the DyMg3Si8Sn4 (10-12) surface (P-3m1) was studied in ML-RPBE, where its RPBE-calculated adsorption energy E_ads for CO equals -0.68 eV.
Within ML-r²SCAN, Ca3In8FeIr4Ru (Cmm2) is found to have a ħω_p of 2.58 eV.
Within ML-r²SCAN+rVV10 with HSE06 band edges, the hexagonal C(0001)/scheelite CaWO4(001) interface, coincidence cell 2 (remark: this method failed a lab check) is found to have a barrier height Φ_Bn of 1.39 eV.
crystalline Ta3MoN4/amorphous HfO2 was studied in ML-r²SCAN (remark: a learned potential made the glass), where its unrelaxed work of separation equals 1.33 J/m^2.
Within ML-r²SCAN, the (010) surface of BaMoO2F4 (P1) is found to have an ionization potential (IP) of 8.32 eV.
Within ML-r²SCAN, AlNi3Si (C2/m) is found to have a ħω_p of 4.53 eV.
Within ML-r²SCAN, an amorphous SiO2–HfO2 dielectric stack whose titanium oxide interlayer contains 10.9×10¹⁴ cations per square centimetre (remark: a learned potential made the glass; this method failed a lab check; the HfO2 is largely crystalline) is found to have a threshold-voltage change (ΔV_TH) of -0.090 V.
Within an ML model of a dielectric-dependent hybrid with spin–orbit coupling, the Sr0.5Ca0.5TiO3/BaZrO3 interface, (001) orientation, at the in-plane lattice constant of La0.5Bi0.5In0.5Y0.5O3 (remark: this method failed a lab check) is found to have an electron barrier from Sr0.5Ca0.5TiO3 into BaZrO3 of 1.30 eV.
AtO12Os3Sb3 (R-3) was studied in ML-HSE06, where its estimated electronic band gap equals 0.52 eV.
the BBeNZr2 (0001) surface (R-3m) was studied in ML-r²SCAN, where its work function equals 4.41 eV.
Within ML-r²SCAN, the Mg2Pt3Si (01-12) surface (R-3m) is found to have a specific surface energy of 1.46 J/m^2.
Within ML-r²SCAN+rVV10, Br2ClCu2Tl (Cmcm) is found to have a hole effective mass of 4.3 m_0.